Machine-learning estimates, not calculations

Task: estimate the surrogate r2SCAN+rVV10 result for Pm-3m HfIr3(111) on Fd-3m NdPt2(111).
Answer: work of separation 4.14 J m-2

Q: What does surrogate r2SCAN+rVV10 give for the P63/mmc Nb2GaC(0001)/P4/mmm NbIr(101) interface?
A: The work of separation is 4.96 J m-2.

Task: estimate the surrogate r2SCAN+rVV10 result for a Mo(110) coating on α-silicon nitride-structured Si3N4(0001) (remark: this method failed its lab check).
Answer: work of separation 3.07 J m-2

Q: What does surrogate r2SCAN+rVV10 give for the Pnma Pt3Ge2(100)/I4/m Ti4O5(101) interface?
A: The work of separation is 3.91 J m-2.

Task: estimate the surrogate r2SCAN+rVV10 result for the P-6m2 WC(11-20)/Fd-3m Mg2GeO4(111) interface (remark: this method failed a lab check: work of separation).
Answer: work of separation 2.77 J m-2

Task: estimate the surrogate r2SCAN+rVV10 result for the P42/mnm SnO2(100)/P21/m V2O5(001) interface.
Answer: work of separation 0.22 J m-2

Task: estimate the surrogate r2SCAN+rVV10 result for the Pnma PrScO3(100)/F-43m ZnSe(110) interface.
Answer: work of separation 1.17 J m-2

Task: estimate the surrogate r2SCAN+rVV10 result for Pm-3n Nb3Sn(110) on Pm-3m TiRe(110).
Answer: work of separation 5.26 J m-2

Task: estimate the surrogate r2SCAN+rVV10 result for the P4/nmm TaMoN(001)/P63/mmc Ru2B3(10-11) interface.
Answer: work of separation 2.28 J m-2

Q: What does surrogate r2SCAN+rVV10 give for the I4/mmm Mn2Au(103)/Fm-3m Ca(110) interface?
A: The work of separation is 1.82 J m-2.

Q: What does surrogate r2SCAN+rVV10 give for the I4/mcm Ir3Si(001)/P4/nmm ZrS(001) interface?
A: The work of separation is 3.57 J m-2.

Q: What does surrogate r2SCAN+rVV10 give for the Pm-3m TbZn(100)/P63/mmc NiSb(10-10) interface?
A: The work of separation is 2.62 J m-2.

Q: What does surrogate r2SCAN+rVV10 give for the P6/mmm FeSn(0001)/Fm-3m Rh(111) interface?
A: The work of separation is 4.97 J m-2.

Task: estimate the surrogate r2SCAN+rVV10 result for Pna21 CdP2(110) on I41/a SrMoO4(001).
Answer: work of separation 0.59 J m-2

Task: estimate the surrogate r2SCAN+rVV10 result for the P-6m2 TaN(10-10)/R-3c AlF3(0001) interface (remark: this method failed a lab check: work of separation).
Answer: work of separation 0.76 J m-2

Task: estimate the surrogate r2SCAN+rVV10 result for the Pm-3m ThRh3(100)/Pnma Sb2Se3(100) interface (remark: this method failed a lab check: work of separation).
Answer: work of separation 2.61 J m-2